Estimates for ideal, clean interfaces

According to estimated r2SCAN+rVV10, Pm-3m ScPd3(110) on R-3c AlF3(10-14) (remark: this method failed a lab check: work of separation) has an ideal work of separation (W_sep) of 1 J m⁻².

At the estimated r2SCAN+rVV10 level, Co₂Si(001) on top of LiGa(110) shows an ideal work of separation (W_sep) of 2.7 J m⁻².

At the estimated r2SCAN+rVV10 level, Pm-3m BaZrO3(100) on Cmme Pb2OClF(010) shows an ideal work of separation (W_sep) of 0.5 J m⁻².

According to estimated r2SCAN+rVV10, TaTe₂(201̄) on top of Cs₂TeBr₆(111) (remark: this method failed a lab check: work of separation) has an ideal work of separation (W_sep) of 0.2 J m⁻².

According to estimated r2SCAN+rVV10, NbRu(101) on top of TaSi₂(101̄1) has an ideal work of separation (W_sep) of 4.3 J m⁻².

According to estimated r2SCAN+rVV10, Pnnm PtGe2(101) on I4/mmm Sr3Ti2O7(001) (remark: this method failed a lab check: work of separation) has an ideal work of separation (W_sep) of 1.1 J m⁻².

According to estimated r2SCAN+rVV10, P63/mmc ScTe(10-10) on R-3m KYS2(0001) (remark: this method failed a lab check: work of separation) has an ideal work of separation (W_sep) of 0.2 J m⁻².

According to estimated r2SCAN+rVV10, TaRuSb(110) on top of ZnSnSb₂(100) has an ideal work of separation (W_sep) of 1.8 J m⁻².

At the estimated r2SCAN+rVV10 level, ScGe₂(010) on top of Nb₃Pt(111) shows an ideal work of separation (W_sep) of 3.8 J m⁻².

At the estimated r2SCAN+rVV10 level, MnP-type NiGe(111) with a Bi(0001) overlayer (remark: this method has passed no lab check, and failed one on pairs that react) shows a separation work of 0.9 J m⁻².

According to estimated r2SCAN+rVV10, BiOI(001) on top of FeSi(100) has an ideal work of separation (W_sep) of 0.6 J m⁻².

At the estimated r2SCAN+rVV10 level, Cu(111) on top of Zn₂V₂O₇(021) (remark: this method failed a lab check: work of separation) shows an ideal work of separation (W_sep) of 0.9 J m⁻².

At the estimated r2SCAN+rVV10 level, RuAs₂(101) on top of ZnCl₂(010) shows an ideal work of separation (W_sep) of 0.9 J m⁻².

At the estimated r2SCAN+rVV10 level, Fm-3m ThSe(100) on I41md NbP(001) shows an ideal work of separation (W_sep) of 2.4 J m⁻².

According to estimated r2SCAN+rVV10, rock-salt NbN(100) on top of BaAg₂(011) has an ideal work of separation (W_sep) of 1.1 J m⁻².

At the estimated r2SCAN+rVV10 level, WC(112̄0) on top of Na(100) shows an ideal work of separation (W_sep) of 1.5 J m⁻².

At the estimated r2SCAN+rVV10 level, Li₃As(101̄0) on top of cubic C(111) shows an ideal work of separation (W_sep) of 1.7 J m⁻².

According to estimated r2SCAN+rVV10, Nb₂₁S₈(110) on top of Ag(110) has an ideal work of separation (W_sep) of 2.9 J m⁻².

At the estimated r2SCAN+rVV10 level, fluorite-type CoSi₂(111) with a Sr(111) overlayer (remark: this method has passed no lab check, and failed one on pairs that react) shows a separation work of 2.2 J m⁻².

According to estimated r2SCAN+rVV10, HfIr₃(100) on top of KTaO₃(100) (remark: this method failed a lab check: work of separation) has an ideal work of separation (W_sep) of 1.1 J m⁻².

According to estimated r2SCAN+rVV10, SrPd₂(100) on top of LiTl(100) has an ideal work of separation (W_sep) of 1.8 J m⁻².

At the estimated r2SCAN+rVV10 level, cubic CuI(111)B on top of BaSe₃(100) shows an ideal work of separation (W_sep) of 0.4 J m⁻².

At the estimated r2SCAN+rVV10 level, Cmcm Pd3S(110) on Fm-3m LaSb(100) shows an ideal work of separation (W_sep) of 2.1 J m⁻².

According to estimated r2SCAN+rVV10, I4/mmm MoSi2(110) on Fd-3m Si(111) (remark: this method failed a lab check: work of separation) has an ideal work of separation (W_sep) of 2.6 J m⁻².

According to estimated r2SCAN+rVV10, P63/mmc CuS(0001) on Fm-3m LiBr(100) (remark: this method failed a lab check: work of separation) has an ideal work of separation (W_sep) of 0.4 J m⁻².

At the estimated r2SCAN+rVV10 level, Cu₃VSe₄(110) on top of CuInS₂(110) shows an ideal work of separation (W_sep) of 0.8 J m⁻².

At the estimated r2SCAN+rVV10 level, rock-salt NbN(100) on top of Mg(101̄1) shows an ideal work of separation (W_sep) of 1.7 J m⁻².

According to estimated r2SCAN+rVV10, zircon-type ZrSiO₄(101) with a Zr(0001) overlayer (remark: this method failed a lab check: a work of adhesion's change between two substrates) has a separation work of 2.2 J m⁻².

According to estimated r2SCAN+rVV10, Bi(011̄2) on top of MgPd(110) has an ideal work of separation (W_sep) of 1.4 J m⁻².

At the estimated r2SCAN+rVV10 level, KAgO(101) on top of KCl(110) shows an ideal work of separation (W_sep) of 0.3 J m⁻².

According to estimated r2SCAN+rVV10, WB(112) on top of Co₂Al₉(001) has an ideal work of separation (W_sep) of 3.6 J m⁻².

According to estimated r2SCAN+rVV10, Pm-3m TiRu(110) on Pnnm CaCl2(010) (remark: this method failed a lab check: work of separation) has an ideal work of separation (W_sep) of 0.9 J m⁻².